# Learned estimates of DFT results for possibly hypothetical materials (not first-principles results)

1. Ta2MoHf (P4/mmm): ML-GGA-PBEsol resistivity ρ at 300 K 20.5 uOhm cm
2. InNi$_5$Co$_2$ (I4/mmm): ML-r²SCAN resistivity ρ at 300 K 7.1 uOhm cm
3. Sr$_2$Sb (I4/mmm): ML-PBEsol + SOC resistivity ρ at 300 K 104 uOhm cm
4. BaCu9Al4 (Pm): ML-r²SCAN resistivity ρ at 300 K 23.7 uOhm cm
5. Al$_4$Co$_3$Si$_8$Ru$_9$ (P$\bar{4}$2$_1$m): ML-r²SCAN resistivity ρ at 300 K 23.0 uOhm cm
6. Al$_2$CaSi$_2$ (P$\bar{3}$m1): ML-GGA-PBEsol resistivity ρ at 300 K 52 uOhm cm
7. CoTeIn$_2$ (Cmcm): ML-PBEsol + SOC resistivity ρ at 300 K 73 uOhm cm
8. Zr$_3$Se$_5$ (P$\bar{1}$): ML-r²SCAN resistivity ρ at 300 K 97 uOhm cm
9. TaHf$_2$Si$_6$C$_5$ (C2/m): ML-GGA-PBEsol resistivity ρ at 300 K 30.1 uOhm cm
10. PbTi$_3$C$_2$ (P6$_3$/mmc): ML-r²SCAN resistivity ρ at 300 K 16.2 uOhm cm
11. Ti$_2$Y$_{24}$C$_9$N$_4$ (C2/c): ML-GGA-PBEsol resistivity ρ at 300 K 115 uOhm cm
12. CaZr3Mn18ZnGe19 (P-3): ML-GGA-PBEsol resistivity ρ at 300 K 163 uOhm cm
13. RuBaSi (P2$_1$3): ML-GGA-PBEsol resistivity ρ at 300 K 70 uOhm cm
14. Pd$_2$InMn$_2$TiLi$_2$ (Imm2): ML-r²SCAN resistivity ρ at 300 K 54 uOhm cm
15. vanadium diboride (VB$_2$) (I4$_1$/amd): ML-r²SCAN resistivity ρ at 300 K 11.0 uOhm cm
16. Sc3MgN (Pm): ML-r²SCAN resistivity ρ at 300 K 76 uOhm cm
17. Pd$_6$Ag$_2$Ga$_3$Sc$_2$Y (Immm): ML-r²SCAN resistivity ρ at 300 K 29.6 uOhm cm
18. YIr4P2 (P42/mnm): ML-r²SCAN resistivity ρ at 300 K 66 uOhm cm
19. SnCuSc (P6$_3$/mmc): ML-r²SCAN resistivity ρ at 300 K 27.7 uOhm cm
20. Mo$_6$Sc (Pm$\bar{3}$m): ML-r²SCAN resistivity ρ at 300 K 13.1 uOhm cm
21. Al$_7$Ti$_5$TaDy$_6$ (Pnma): ML-r²SCAN resistivity ρ at 300 K 215 uOhm cm
22. Ba3Zr2TaN6 (Cm): ML-r²SCAN resistivity ρ at 300 K 69 uOhm cm
23. Mn$_2$LaSi$_2$ (I4/mmm): ML-GGA-PBEsol resistivity ρ at 300 K 102 uOhm cm
24. TiMgB (Imma): ML-r²SCAN resistivity ρ at 300 K 18.5 uOhm cm